1. amorphous Ge53Fe41Ta6 oxide: ML-r²SCAN+rVV10 (remark: a learned potential made the glass) per-atom formation energy -1.96 eV per atom
2. 45.2GeO$_{2}$–41.9SiO$_{2}$–7.5Al$_{2}$O$_{3}$–5.4SnO$_{2}$ glass (mol%): ML-r²SCAN+rVV10 (remark: a learned potential made the glass) per-atom formation energy -2.37 eV per atom
3. 50.4In$_{2}$O$_{3}$–42.1ZnO–7.5SiO$_{2}$ glass (mol%): ML-r²SCAN+rVV10 (remark: a learned potential made the glass) per-atom formation energy -1.80 eV per atom
4. As$_{18}$Se$_{61}$S$_{21}$ glass: ML-r²SCAN+rVV10 (remark: a learned potential made the glass) per-atom formation energy 0.05 eV per atom
5. amorphous Si49Ca31Sr20 oxide: ML-r²SCAN+rVV10 (remark: a learned potential made the glass) per-atom formation energy -3.22 eV per atom
6. 73.8TiO$_{2}$–13.3SrO–10.3ZrO$_{2}$–2.6Al$_{2}$O$_{3}$ glass (mol%): ML-r²SCAN+rVV10 (remark: a learned potential made the glass) per-atom formation energy -3.38 eV per atom
7. B$_{42}$Sb$_{14}$Ge$_{44}$ glass: ML-r²SCAN+rVV10 (remark: a learned potential made the glass) per-atom formation energy 0.20 eV per atom
8. Au$_{32}$N$_{55}$H$_{13}$ glass (2.896 g/cc): ML-r²SCAN+rVV10 (remark: a learned potential made the glass) per-atom formation energy 0.27 eV per atom